# Values estimated by a neural network for known or invented materials

Al2Co2La7O4 (space group P4/mbm, tetragonal) | ML-r2SCAN | volume-normalized absorption cross section of a small nanosphere in water (700–1350 nm) 6.5 μm²/μm³
ZrC (zirconium(IV) carbide) (space group Fm-3m, cubic) | ML-r2SCAN | volume-normalized absorption cross section of a small nanosphere in water (700–1350 nm) 6.5 μm²/μm³
Ir4SnSr (space group F-43m, cubic) | ML-r2SCAN | volume-normalized absorption cross section of a small nanosphere in water (700–1350 nm) 2.6 μm²/μm³
Ni9PdZr2 (space group P4/mmm, tetragonal) | ML-r2SCAN | volume-normalized absorption cross section of a small nanosphere in water (700–1350 nm) 3.4 μm²/μm³
PdCuMgNi (space group F-43m) | ML-r2SCAN | volume-normalized absorption cross section of a small nanosphere in water (700–1350 nm) 4.8 μm²/μm³
Cr4Ge3SbY8 (space group R-3m, rhombohedral) | ML-r2SCAN+rVV10 | volume-normalized absorption cross section of a small nanosphere in water (700–1350 nm) 5.2 μm²/μm³
Au4BiLa3 (space group C2/m, monoclinic) | ML-r2SCAN | volume-normalized absorption cross section of a small nanosphere in water (700–1350 nm) 5.9 μm²/μm³
Sr3Hf3Pd2Au (space group P-62m) | ML-r2SCAN | volume-normalized absorption cross section of a small nanosphere in water (700–1350 nm) 6.0 μm²/μm³